Estimates for ideal, clean interfaces

We ran ML-r2SCAN+rVV10 on β-Co(110) deposited on BaWO<sub>4</sub>(101) (remark: this method failed a lab check: work of separation) and found that its work of separation W<sub>sep</sub> is 0.69 J/m2. We ran ML-r2SCAN+rVV10 on Pb(111) on Zr-ended ZrB2(0001) (aluminium diboride structure) (remark: this method has passed no lab check, and failed one on pairs that react) and found that its work of separation W<sub>sep</sub> is 2.59 J/m2. We ran ML-r2SCAN+rVV10 on I4/mmm TiGa3(112) on P63/mmc Ti(0001) and found that its work of separation W<sub>sep</sub> is 4.02 J/m2. We ran ML-r2SCAN+rVV10 on I4/mmm TiGa3(101) on Fm-3m Al(111) and found that its work of separation W<sub>sep</sub> is 2.43 J/m2. We ran ML-r2SCAN+rVV10 on I41/amd YSi2(001) on Fm-3m Rh(110) and found that its work of separation W<sub>sep</sub> is 5.03 J/m2. We ran ML-r2SCAN+rVV10 on Ir<sub>3</sub>Ge<sub>7</sub>(100) deposited on NbO(100) and found that its work of separation W<sub>sep</sub> is 3.51 J/m2. When P63/mmc Tc(10-10) on P42/mnm TaO2(110) is calculated with ML-r2SCAN+rVV10, the work of separation W<sub>sep</sub> is 2.4 J/m2. When CuZn(110)/antifluorite-structured Na<sub>2</sub>O(111) is calculated with ML-r2SCAN+rVV10 (remark: this method failed a lab check: a work of adhesion's change between two substrates), the work of separation W<sub>sep</sub> is 0.74 J/m2.